# ML estimates (not simulated directly)

Sn6In2N7 [P-3m1, #164], neutral v_Sn by ML-r²SCAN → M_tot(with vacancy) − M_tot(pristine) 0.00 μ_B
LaSn5 [Pmma], neutral La vacancy by ML-r²SCAN → M_tot(with vacancy) − M_tot(pristine) 0.00 μ_B
InCdRbSe3 [C2/c, #15], neutral v_In by ML-r2SCAN+rVV10 → M_tot(with vacancy) − M_tot(pristine) 0.92 μ_B
ReNH [R-3m], neutral N vacancy by ML-r²SCAN → M_tot(with vacancy) − M_tot(pristine) 0.41 μ_B
Zr4SiN3 [P63/mmc, #194], neutral v_N by ML-r²SCAN → M_tot(with vacancy) − M_tot(pristine) 0.00 μ_B
AgSr4LiAs2Se2 [Pmmn, #59], neutral v_Se by ML-HSE → M_tot(with vacancy) − M_tot(pristine) 0.01 μ_B
FeRh4 [I4/m], neutral Fe vacancy by ML-r²SCAN → M_tot(with vacancy) − M_tot(pristine) 3.26 μ_B
ScGe3Se2S2 [Pm, #6], neutral v_S by ML-r²SCAN → M_tot(with vacancy) − M_tot(pristine) 0.00 μ_B
BiAlS2 [P2/c], neutral Bi vacancy by ML-r²SCAN → M_tot(with vacancy) − M_tot(pristine) 0.00 μ_B
Fe4Zn3MnHf4N12 [P4nc, #104], neutral v_N by ML-r²SCAN → M_tot(with vacancy) − M_tot(pristine) 0.07 μ_B
Cr4BeZnS8 [F-43m, #216], neutral v_S by ML-r²SCAN → M_tot(with vacancy) − M_tot(pristine) 0.77 μ_B
IrFe22GaAl3 [F-43m, #216], neutral v_Fe by ML-r²SCAN → M_tot(with vacancy) − M_tot(pristine) -2.09 μ_B
Mg9Bi2Te6 [P-4m2, #115], neutral v_Te by ML-HSE06+D3 → M_tot(with vacancy) − M_tot(pristine) 0.00 μ_B
CaSe3 [P-421m, #113], neutral v_Se by ML-r2SCAN+rVV10 → M_tot(with vacancy) − M_tot(pristine) 0.00 μ_B
CoNiPt2 [P4/mmm], neutral Ni vacancy by ML-r²SCAN → M_tot(with vacancy) − M_tot(pristine) -0.98 μ_B
ScAcGe2O7 [P1, #1], neutral v_O by ML-r²SCAN → M_tot(with vacancy) − M_tot(pristine) 0.00 μ_B
LaMg3Zn2 [P6/mmm], neutral Mg vacancy by ML-r²SCAN → M_tot(with vacancy) − M_tot(pristine) 0.00 μ_B
SrSiAsN [P4/nmm, #129], neutral v_N by ML-r²SCAN → M_tot(with vacancy) − M_tot(pristine) 0.01 μ_B
Bi2ZnS4 [Fd-3m, #227], neutral v_S by ML-r2SCANh → M_tot(with vacancy) − M_tot(pristine) 0.00 μ_B
SiGeWN4 [P21, #4], neutral v_N by ML-r²SCAN → M_tot(with vacancy) − M_tot(pristine) 1.02 μ_B
TaMg2N3 [Cmc21, #36], neutral v_N by ML-r²SCAN → M_tot(with vacancy) − M_tot(pristine) 1.04 μ_B
Ba28In5As10Au7S24 [C2/c, #15], neutral v_S by ML-r²SCAN → M_tot(with vacancy) − M_tot(pristine) 0.00 μ_B
ordered MgS0.8Se0.2 [I-4, #82], neutral v_Mg by ML-r2SCAN+rVV10 → M_tot(with vacancy) − M_tot(pristine) 1.19 μ_B
AuAc4Cl3 [R-3m, #166], neutral v_Cl by ML-r2SCAN+rVV10 → M_tot(with vacancy) − M_tot(pristine) 0.00 μ_B
Pd3CrLi2 [Cmmm, #65], neutral v_Cr by ML-r²SCAN → M_tot(with vacancy) − M_tot(pristine) 3.42 μ_B
TaRuO5 [Cc, #9], neutral v_O by ML-r²SCAN → M_tot(with vacancy) − M_tot(pristine) 0.08 μ_B
Sc4Ti3O12 [R-3c, #167], neutral v_O by ML-r²SCAN → M_tot(with vacancy) − M_tot(pristine) 0.01 μ_B
ZnCu2SiS4 [Pmn21, #31], neutral v_S by ML-HSE → M_tot(with vacancy) − M_tot(pristine) 0.00 μ_B
IrPd2Sr2 [Fdd2, #43], neutral v_Pd by ML-r²SCAN → M_tot(with vacancy) − M_tot(pristine) 0.00 μ_B
GdCd2AgSe4 [I-42m, #121], neutral v_Se by ML-r2SCAN+rVV10 → M_tot(with vacancy) − M_tot(pristine) 0.00 μ_B
ZrAsO4 [Cm, #8], neutral v_As by ML-r2SCAN+U → M_tot(with vacancy) − M_tot(pristine) 0.94 μ_B
Y2N [P63/mmc, #194], neutral v_N by ML-r²SCAN → M_tot(with vacancy) − M_tot(pristine) 0.01 μ_B